Predictions of a model fitted to DFT for known or invented materials (not simulated directly).

ML-r²SCAN run on a-(HfO2)0.649(Al2O3)0.176(Y2O3)0.176 (remark: a learned potential made the glass) finished: static dielectric constant = 16.7
ML-r²SCAN run on a-(Al2O3)0.759(Sc2O3)0.093(SiO2)0.148 (remark: a learned potential made the glass) finished: static dielectric constant = 9.0
ML-r²SCAN run on amorphous Hf74Sr14Si12 oxynitride with 6% N (remark: a learned potential made the glass) finished: static dielectric constant = 16.1
ML-r²SCAN run on amorphous Hf48Al39La13 oxide (remark: a learned potential made the glass) finished: static dielectric constant = 16.1
ML-r²SCAN run on a-As36Se15S49 (remark: a learned potential made the glass) finished: static dielectric constant = 9.0
ML-r²SCAN run on a-W37Ge35Se28 (remark: a learned potential made the glass) finished: static dielectric constant = 17.9
ML-r²SCAN run on a-Ge47Si9P9S35 (remark: a learned potential made the glass) finished: static dielectric constant = 17.0
ML-r²SCAN run on amorphous As36Ge64 (remark: a learned potential made the glass) finished: static dielectric constant = 22.0
ML-r²SCAN run on amorphous Al93Hf7 oxide (remark: a learned potential made the glass) finished: static dielectric constant = 9.3
ML-r²SCAN run on a-(HfO2)0.702(TeO2)0.136(SiO2)0.115(Bi2O3)0.047 (remark: a learned potential made the glass) finished: static dielectric constant = 16.9
ML-r²SCAN run on amorphous Ca71Zn15Sr14 oxide (remark: a learned potential made the glass) finished: static dielectric constant = 13.7
ML-r²SCAN run on amorphous Ge89Sn11 oxide (remark: a learned potential made the glass) finished: static dielectric constant = 6.37